Machine-learning estimates, not calculations

Q: What does ML-HSE06 give for the Mo_Hf-W_Hf pair in ferroelectric orthorhombic HfO2 (remark: shallow levels aren't counted)?
A: The ε(+1/0) above the valence band maximum is 3.52 eV.

Q: What does ML-estimated HSE06 give for the Ag_Si-B_Si pair in 4H-SiC (remark: shallow levels aren't counted)?
A: The thermodynamic charge transition level (0/-1) from the valence band is 0.72 eV.

Task: estimate the ML-estimated HSE06 result for the Ni interstitial immediately neighbouring a single Li interstitial in θ-Al2O3.
Answer: binding energy (positive if they attract) (Li_i(-1) + Ni_i(0) → Li_i–Ni_i(-1)) 0.78 eV

Q: What does estimated HSE06 give for a nearest-neighbor pair of a V_Ga vacancy and substitutional Lu on the Ga sublattice in beta-Ga2O3?
A: The binding energy for Lu_Ga(0) + v_Ga(-2) → Lu_Ga–v_Ga(-2) is 0.38 eV.

Q: What does estimated HSE06 give for a nearest-neighbor pair of a K interstitial and Al on the C site in diamond?
A: The binding energy (positive if they attract) (Fermi level at the valence band's top) is 0.76 eV.

Q: What does ML-HSE06 give for Ga on O's site next to K on Hf's site in HfSiO4 (space group I41/amd) (remark: shallow levels aren't counted)?
A: The position of the 0/-2 level above the VBM is 3.62 eV.

Q: What does estimated HSE06 give for N in place of one Si atom next to a Fe_i interstitial in silicon?
A: The binding energy at E_F = the valence band's top is 0.55 eV.

Q: What does ML-predicted HSE06 give for a nearest-neighbor pair of a S_O substitution and phosphorus at a silicon site in zircon, ZrSiO4 (remark: shallow levels aren't counted)?
A: The thermodynamic +1/-1 level above the valence band is 5.34 eV.

Q: What does ML-HSE06 give for one F atom in an interstitial position paired with an extra H atom between lattice sites at nearest-neighbour distance in wurtzite ZnO?
A: The binding energy (positive if they attract) (F_i(-1) + H_i(+1) → F_i–H_i(0)) is 1.09 eV.

Task: estimate the ML-estimated HSE06 result for interstitial S diffusion in BeO (space group P63mc) (wurtzite, charge +2).
Answer: long-range migration barrier 1.37 eV

Task: estimate the ML-r2SCAN result for N migration by the interstitial mechanism in YF3 (space group Pnma) (orthorhombic, charge +1).
Answer: migration barrier 0.92 eV

Q: What does ML-predicted HSE06 give for As on Ge's site next to Au on Ge's site in diamond-cubic Ge (remark: shallow levels aren't counted)?
A: The 0/-1 ionization level above the VBM is 0.44 eV.